{"formula": "Ba2Sr15Mg15Sc5Ag12", "sg": "P42/m", "xc": "ML-r2SCAN", "plasma energy ħω_p [eV]": 2.10}
{"formula": "copper", "sg": "C2/m, #12", "case": "dilute limit of Si doping", "xc": "ML-r2SCAN+rVV10", "enthalpy of solution from the pure element [eV]": -0.12}
{"formula": "glassy Ge24Sb30Te17S29 (at.%)", "xc": "ML-r2SCAN with HSE06's shift", "remark": "a learned potential made the glass; this method failed a lab check", "estimated Tauc optical gap [eV]": 0.60}
{"formula": "Be21Ga2B6", "sg": "Fm-3m, #225", "xc": "ML-r2SCAN", "bulk elastic modulus [GPa]": 143}
{"formula": "monolayer BiOBr supported on Ta2Se", "xc": "ML-r2SCAN+rVV10", "ideal work of separation (unrelaxed) [J/m^2]": 0.27}
{"formula": "BaZnF4", "sg": "P21", "case": "(100) surface", "xc": "ML-r2SCAN", "E_vac − E_VBM [eV]": 7.08}
{"formula": "(NF3)2·HF", "sg": "C2", "case": "(201) surface", "xc": "ML-r2SCAN+rVV10", "E_vac − E_VBM [eV]": 9.23}
{"formula": "junction between GaAs1−xSbx (x = 0.8125) and GaSb, strained to InP (001)", "xc": "ML-HSE06 + spin-orbit coupling", "remark": "this method failed a lab check", "conduction band discontinuity ΔE_c (positive if higher in the second layer) [eV]": 0.18}
{"formula": "MgZnTeSe", "sg": "R3m", "case": "Mg vacancy, in the growth that favours it most", "xc": "ML-r2SCAN+rVV10 with HSE06 band edges", "remark": "further charges may be stable", "midgap formation energy [eV]": 0.83}
{"formula": "HYO2", "sg": "P1", "xc": "ML-r2SCAN", "low-frequency dielectric constant": 12.0}
{"formula": "Fdd2 Ag2O3(010) grown on Ibam Ba2ZnAs2(110)", "xc": "ML-r2SCAN+rVV10 with HSE06 band edges", "valence band discontinuity ΔE_v (positive if higher in the film) [eV]": -1.40}
{"formula": "Pd(001) coating on NiSi2(110)", "xc": "ML-r2SCAN+rVV10", "remark": "this method failed a lab check", "work of separation W_sep [J/m^2]": 4.27}